# Approximate values from a learned model (not simulated directly)

formula, symmetry, theory, ħω_p (max) [eV]
SrYSn₂P₂, "P4mm, #99", ML-r²SCAN+rVV10, 5.3
La2Ag3In, Fmmm, ML-r²SCAN, 3.7
Sr₃Eu₂Cu₅P₁₀, "Cmcm, #63", ML-r²SCAN, 3.5
HfNiPt₂Rh₂, "I4̄m2, #119", ML-r²SCAN, 4.6
Zn₃Ir, "Immm, #71", ML-r²SCAN, 6.8
YHfPt₆, "P4/mmm, #123", ML-r²SCAN, 4.0
Au5GaP, I-4, ML-r²SCAN, 4.9
La8RhPd2, C2/m, ML-r²SCAN, 2.4
Sr₃Zn₂Ag₇, "R3̄m, #166", ML-r²SCAN, 4.5
Sm₃Y₂Mg₃Sc, "P4̄, #81", ML-r²SCAN, 2.0
Ta₇In₂Cu₂Te₁₄, "I4/m, #87", ML-r²SCAN+rVV10, 2.2
La₃Os₃C₂N₄, "C2/m, #12", ML-r²SCAN, 2.9
TcFe₃Si₈, "P4/mmm, #123", ML-r²SCAN, 2.9
La₃MnPt₂, "P4/mmm, #123", ML-r²SCAN, 3.9
RaSm₁₂Pa₂As₂W₄S₁₁, "C2/m, #12", ML-r²SCAN+rVV10, 2.4
Ti₅SiN₄, "R3̄m, #166", ML-r²SCAN, 4.6